Surrogate-model predictions

{"compound": "Zn(0001) deposited on ZrN(110)", "method": "ML-r2SCAN+rVV10", "remark": "this method has passed no lab check, and failed one on pairs that react", "work of interfacial separation per unit area [J/m^2]": 2.23}
{"compound": "tetragonal Hf2Ge(112) deposited on cubic CoSi(111)", "method": "ML-r2SCAN+rVV10", "interface separation energy [J/m^2]": 4.22}
{"compound": "hexagonal Hf5Al3N(10-11) deposited on rhombohedral KPrS2(10-14)", "method": "ML-r2SCAN+rVV10", "remark": "this method failed a lab check: work of separation", "interface separation energy [J/m^2]": 1.3}
{"compound": "cubic ZrB12(100) deposited on zinc-blende BN(110)", "method": "ML-r2SCAN+rVV10", "remark": "this method failed a lab check: work of separation", "interface separation energy [J/m^2]": 1.83}
{"compound": "hexagonal close-packed Lu(0001) deposited on cubic BaS(100)", "method": "ML-r2SCAN+rVV10", "remark": "this method failed a lab check: work of separation", "interface separation energy [J/m^2]": 1.01}
{"compound": "C2/c Ta6S(10-1) on P2/c InTaO4(110)", "method": "ML-r2SCAN+rVV10", "remark": "this method failed a lab check: work of separation", "interface separation energy [J/m^2]": 2.32}
{"compound": "hexagonal Tc(0001) deposited on hexagonal Be(10-11)", "method": "ML-r2SCAN+rVV10", "interface separation energy [J/m^2]": 4.52}
{"compound": "fcc Cu(110) deposited on MgCu2-type YPt2(110)", "method": "ML-r2SCAN+rVV10", "interface separation energy [J/m^2]": 3.33}
{"compound": "hexagonal ScTe(10-13) deposited on cubic Ge(111)", "method": "ML-r2SCAN+rVV10", "remark": "this method failed a lab check: work of separation", "interface separation energy [J/m^2]": 1.93}
{"compound": "cubic ZrRu(100) deposited on hexagonal AuSn(10-11)", "method": "ML-r2SCAN+rVV10", "interface separation energy [J/m^2]": 3.23}
{"compound": "trigonal SrMg2Bi2(10-11) deposited on hexagonal BeO(11-20)", "method": "ML-r2SCAN+rVV10", "interface separation energy [J/m^2]": 0.45}
{"compound": "Pm-3m LaSn3(100) on Pbam Ti9Se2(010)", "method": "ML-r2SCAN+rVV10", "interface separation energy [J/m^2]": 1.91}
{"compound": "tetragonal YSi2(001) deposited on tetragonal TaP(103)", "method": "ML-r2SCAN+rVV10", "interface separation energy [J/m^2]": 1.87}
{"compound": "orthorhombic SrCaSi(100) deposited on tetragonal TeO2(101)", "method": "ML-r2SCAN+rVV10", "interface separation energy [J/m^2]": 2.22}
{"compound": "WC-type ZrTe(10-11) deposited on cubic Li2Se(110)", "method": "ML-r2SCAN+rVV10", "remark": "this method failed a lab check: work of separation", "interface separation energy [J/m^2]": 0.81}
{"compound": "monoclinic Ni3Sn4(001) deposited on sulvanite-type Cu3TaTe4(100)", "method": "ML-r2SCAN+rVV10", "remark": "this method failed a lab check: work of separation", "interface separation energy [J/m^2]": 0.93}
{"compound": "cubic HfW2(111) deposited on hexagonal LaZn5(0001)", "method": "ML-r2SCAN+rVV10", "interface separation energy [J/m^2]": 4.48}
{"compound": "Pm-3n V3Sn(110) on P3221 SiO2(01-11)", "method": "ML-r2SCAN+rVV10", "remark": "this method failed a lab check: work of separation", "interface separation energy [J/m^2]": 2.63}
{"compound": "cubic CsF(100) deposited on SiC(100) (F-43m)", "method": "ML-r2SCAN+rVV10", "interface separation energy [J/m^2]": 1.34}
{"compound": "CoAl(110) on WO3(−101) (monoclinic tungsten trioxide structure)", "method": "ML-r2SCAN+rVV10", "remark": "this method failed a lab check: a work of adhesion's change between two substrates", "work of interfacial separation per unit area [J/m^2]": 1.13}
{"compound": "P4/mmm PdHg(101) on Fm-3m BaF2(110)", "method": "ML-r2SCAN+rVV10", "remark": "this method failed a lab check: work of separation", "interface separation energy [J/m^2]": 0.33}
{"compound": "Pnma NiGe(101) on P6/mmm YCu5(11-21)", "method": "ML-r2SCAN+rVV10", "interface separation energy [J/m^2]": 2.94}
{"compound": "hexagonal YB2(10-10) deposited on TaN(10-10) (P-62m)", "method": "ML-r2SCAN+rVV10", "interface separation energy [J/m^2]": 4.24}
{"compound": "NaCl-type InTe(111) deposited on cubic perovskite KTaO3(110)", "method": "ML-r2SCAN+rVV10", "remark": "this method failed a lab check: work of separation", "interface separation energy [J/m^2]": 0.78}
{"compound": "cubic TiW(110) [bcc (110)] deposited on CaCu5-type YCo5(0001)", "method": "ML-r2SCAN+rVV10", "interface separation energy [J/m^2]": 4.83}
{"compound": "tetragonal TiGa3(101) deposited on tetragonal MgF2(100)", "method": "ML-r2SCAN+rVV10", "remark": "this method failed a lab check: work of separation", "interface separation energy [J/m^2]": 0.62}
{"compound": "orthorhombic PdSi(011) deposited on body-centered cubic W(100)", "method": "ML-r2SCAN+rVV10", "interface separation energy [J/m^2]": 4.27}
{"compound": "B2 TbZn(100) deposited on t-ZrO2(001)", "method": "ML-r2SCAN+rVV10", "remark": "this method failed a lab check: work of separation", "interface separation energy [J/m^2]": 2.69}
{"compound": "Fm-3m Yb(100) on Pm-3m HfIr3(100)", "method": "ML-r2SCAN+rVV10", "interface separation energy [J/m^2]": 3.45}
{"compound": "3C-Ag(110) deposited on cubic CoCr2O4(100)", "method": "ML-r2SCAN+rVV10", "remark": "this method failed a lab check: work of separation", "interface separation energy [J/m^2]": 1.39}
{"compound": "P4/mbm Nb3B2(110) on Cmcm NbB(001)", "method": "ML-r2SCAN+rVV10", "interface separation energy [J/m^2]": 5.69}
{"compound": "orthorhombic PtGe(011) deposited on tetragonal MnAl(001)", "method": "ML-r2SCAN+rVV10", "interface separation energy [J/m^2]": 2.81}